Throughout this document, values are a machine-learned model's estimates of what the named functional would produce, not calculations or measurements. Some random noise has been added.

According to ML-predicted r2SCAN meta-GGA, the segregation energy (final minus initial energy as the dopant leaves the semiconductor interior for the best interface site) for one Ga atom in place of a host Si atom at the interface of Si(001) with an overlayer of amorphous Ho$_{2}$Si$_{2}$O$_{7}$ (remark: an idealized interface; a learned potential made the glass) equals 0.12 eV.
The minimum segregation energy (interface minus semiconductor interior, at the most favourable site) obtained with ML-predicted r2SCAN meta-GGA for the Ru_i defect at the plane of contact between Ta$_{2}$Ni (relaxed from COD 1524530) and Si(001) (remark: an idealized interface) is -2.1 eV.
For the energy of segregation (dopant at the optimal interface site minus dopant in the semiconductor) of the Ti interstitial at the interface between Cd (hcp) and Si(001) (remark: an idealized interface), ML-predicted r2SCAN meta-GGA yields -1.0 eV.
Method: ML-predicted r2SCAN meta-GGA; property: segregation energy per dopant atom; structure: the S_Si substitutional defect at the plane of contact between Ca and SiGe(001) (remark: an idealized interface); value: -3.5 eV.
The value we adopt for the ML-predicted r2SCAN meta-GGA segregation energy (negative when the best interface site is more stable than a site inside the semiconductor) of interstitial Ta at the Ni$_{3}$Ge/Si(110) interface (remark: an idealized interface) is -2.6 eV.
[ML-predicted r2SCAN meta-GGA] The interfacial segregation energy for Mg on the Si sublattice at the Si(001) face beneath a layer of EuSi$_{2}$ (remark: an idealized interface) is about -3.3 eV.
We consider WSi$_{2}$ (MoSi2 type) on Si(001) with C occupying one Si site at the interface (remark: an idealized interface), for which the ML-predicted r2SCAN meta-GGA dopant segregation energy (best interface site relative to the semiconductor interior, negative if the interface is preferred) is 0.6 eV.
Using ML-predicted r2SCAN meta-GGA, we find that the bulk-to-interface segregation energy for W at an interstitial site at the SiGe(110) face beneath a layer of Ca$_{5}$Ge$_{3}$ (remark: an idealized interface) is -1.00 eV.
The predicted bulk-to-interface segregation energy for a substitutional Bi atom at the Ge(001) face beneath a layer of Sc$_{3}$Si$_{5}$ (remark: an idealized interface), using ML-predicted r2SCAN meta-GGA, is about -1.4 eV.
The best-site segregation energy that ML-predicted r2SCAN meta-GGA assigns to an interstitial F atom sitting between the SrGe (relaxed from COD 2311053) film and the Si(110) surface (remark: an idealized interface) is -3.9 eV.
Evaluating the segregation energy (final minus initial energy as the dopant leaves the semiconductor interior for the best interface site) for S at a site normally held by Si at the plane of contact between EuSi$_{2}$ and SiGe(001) (remark: an idealized interface) with ML-predicted r2SCAN meta-GGA gives -1.47 eV.
Our ML-predicted r2SCAN meta-GGA estimate of the interfacial segregation energy for MoNi$_{3}$ (relaxed from COD 1522820) on Si(110) with the Al_Si substitutional defect at the interface (remark: an idealized interface) is -1.1 eV.
For reference, the ML-predicted r2SCAN meta-GGA interfacial dopant segregation energy for a single Sb atom replacing Si at the plane of contact between NiGe (MnP type) and SiGe(001) (remark: an idealized interface) is about -0.8 eV.
The ML-predicted r2SCAN meta-GGA value of the dopant segregation energy (best interface site relative to the semiconductor interior, negative if the interface is preferred) for one Cl atom in an interstitial position at the interface between Li and Ge(110) (remark: an idealized interface) is about -4.8 eV.
The ML-predicted r2SCAN meta-GGA prediction for the energy of segregation (dopant at the optimal interface site minus dopant in the semiconductor) of Nb at an interstitial site at the plane of contact between Y$_{2}$C and Si(001) (remark: an idealized interface) is -2.27 eV.
Entry for the Nb interstitial at the Si(110) face beneath a layer of W (bcc) (remark: an idealized interface): ML-predicted r2SCAN meta-GGA interface segregation energy = about -2.0 eV.
